crystal	symmetry	system	theory	remark	result
thallium(0001) on a calcium fluoride (110) substrate	-	-	ML-r2SCAN+rVV10 with HSE06 band edges	-	electron barrier 3.91 eV
KNa$_{2}$AuO$_{2}$	Pnnm	-	ML-r²SCAN	-	hole mass 11.2 m_e
Ca$_{2}$MgMoO$_{6}$	C2/m	-	ML-r2SCAN and HSE06	-	static dielectric constant 25.1
ScIn$_{13}$As$_{14}$	R3	-	ML-HSE	-	predicted band gap 0.76 eV
amorphous W37Ba33Y30 oxynitride with 50% N	-	-	ML-r2SCAN with HSE06's shift	a learned potential made the glass; this method failed a lab check	predicted Tauc gap 3.38 eV
FeIn(ScF$_{4}$)$_{2}$	P$\bar{3}$m1	-	ML-r2SCAN+U	-	hole mass 9.3 m_e
Cs2Ag3Br5	C2/m	-	ML-r2SCAN+rVV10	-	mean electron effective mass 0.37 m_e
InGaSb$_{2}$(100) [P$\bar{4}$m2] [zincblende (110)] on a BaO$_{2}$H$_{2}$(001) [P2$_{1}$/c] substrate	-	-	ML-r2SCAN+rVV10 with HSE06 band edges	-	valence offset (film less substrate) 2.94 eV
Li$_{2}$SnS$_{2}$(0001) surface	P$\bar{3}$m1	-	ML-r2SCAN+rVV10	-	surface energy 0.33 J/m2
ZnPdP2O7	Imma	(001) surface	ML-r²SCAN	-	surface energy 0.67 J/m2
YLuZr$_{2}$F$_{14}$	P2/m	-	ML-r2SCAN0	-	electronic permittivity 2.17
CaSc$_{3}$P$_{2}$N$_{2}$	Pm$\bar{3}$m	-	ML-r2SCAN+rVV10	-	predicted band gap 0.00 eV
amorphous Ti83Co10Ba7 oxide	-	-	ML-r2SCAN+rVV10	a learned potential made the glass	Young's modulus 112 GPa
AlGaAs (Al fraction 0.125)/Al$_{0.375}$Ga$_{0.625}$As$_{0.8125}$Sb$_{0.1875}$ interface (substrate: GaAs(001))	-	-	ML-HSE06 with spin–orbit coupling	this method failed a lab check	electron barrier from the first layer into the second 0.24 eV
Co$_{7}$Ni$_{8}$Ga$_{5}$	R3m	neutral Co-site vacancy (VCo), Co-rich	ML-r²SCAN	-	formation energy 0.56 eV
amorphous MgO–SiO$_{2}$–Al$_{2}$O$_{3}$–Ta$_{2}$O$_{5}$ (61.8 mol% MgO, 25.8 mol% SiO$_{2}$, 7.3 mol% Al$_{2}$O$_{3}$, 5.1 mol% Ta$_{2}$O$_{5}$)	-	-	an ML model of a learned potential	-	density 3.52 g/cm³
LaCo2B2	P-62m	-	ML-r²SCAN	-	formation energy -0.34 eV/atom
Ni2GeSi	P4/mmm	-	ML-r²SCAN	-	predicted band gap 0.00 eV
indium phosphide/ZnCdTe (Zn fraction 0.9375) interface (substrate: GaSb(001))	-	-	ML-HSE06 with spin–orbit coupling	this method failed a lab check	electron barrier from the first layer into the second 1.06 eV
NaAuHfO$_{3}$	Imma	-	ML-r²SCAN	-	bulk modulus 104 GPa
1L antimony telluride supported on hafnium nitride (100)	-	-	ML-r2SCAN+rVV10	-	unrelaxed work of separation 1.57 J/m²
amorphous La55Ni45 oxide	-	-	ML-r2SCAN+rVV10	a learned potential made the glass	density 6.19 g/cm³
Ge	Fm-3m	dilute Ta solute	ML-r²SCAN	-	heat of solution from its element 1.57 eV
amorphous TiO$_{2}$–HfO$_{2}$–BaO (60 mol% TiO$_{2}$, 29 mol% HfO$_{2}$, 11 mol% BaO)	-	-	ML-r2SCAN with HSE06's shift	a learned potential made the glass; this method failed a lab check	predicted Tauc gap 4.24 eV